ML-r2SCAN meta-GGA predicts that the (10-14) surface of Ca3GeN3 (R-3) has an ionization potential of 2.85 eV.
ML-r2SCAN meta-GGA gives a triclinic Li2Te4O9(010) slab (P-1) an ionization potential of 6.45 eV.
ML-r2SCAN+U gives a rhombohedral CuScO2(10-14) slab (R-3m) an ionization potential of 4.83 eV.
ML-r2SCAN meta-GGA gives an orthorhombic BaH2(102) slab (Pnma) an ionization potential of 4.64 eV.
ML-r2SCAN+U gives a rhombohedral CuSi(FeO3)2(10-14) slab (R-3) an ionization potential of 6.62 eV.
ML-r2SCAN+rVV10 predicts that an orthorhombic ZrSnS3(001) slab (Pnma) has an ionization potential of 5.73 eV.
ML-r2SCAN+rVV10 gives a rhombohedral NaIn3Cl4(11-23) slab (R3m) an ionization potential of 5.00 eV.
ML-r2SCAN meta-GGA predicts that a rhombohedral CsTaO3(0001) slab (R-3) has an ionization potential of 3.73 eV.
ML-r2SCAN+rVV10 gives a triclinic PtICl(100) slab (P-1) an ionization potential of 5.99 eV.
ML-r2SCAN meta-GGA predicts that a rhombohedral Ca4MnO5(01-12) slab (R-3m) has an ionization potential of 3.03 eV.
ML-r2SCAN+rVV10 gives an orthorhombic Si2O(BO3)2(100) slab (Pmm2) an ionization potential of 8.06 eV.
ML-r2SCAN meta-GGA gives a trigonal SrBa(CO3)2(0001) slab (P3m1) an ionization potential of 4.80 eV.